Machine-learning estimates, not calculations

| compound | theory | remark | interface separation energy [J/m2] |
|---|---|---|---|
| film of Fd-3m YRh2(110) on Fm-3m rubidium iodide (100) | ML-predicted r2SCAN+rVV10 | this method failed a lab check: work of separation | 0.7 |
| P63/mmc Co(0001) on Pm-3m Na3OCl(110) | ML-predicted r2SCAN+rVV10 | this method failed a lab check: work of separation | 0.6 |
| Pm-3m ScAl3(111) on I4/mmm In(101) | ML-predicted r2SCAN+rVV10 | - | 1.6 |
| film of Im-3m tungsten(100) on P212121 BeO2H2(001) | ML-predicted r2SCAN+rVV10 | this method failed a lab check: work of separation | 2 |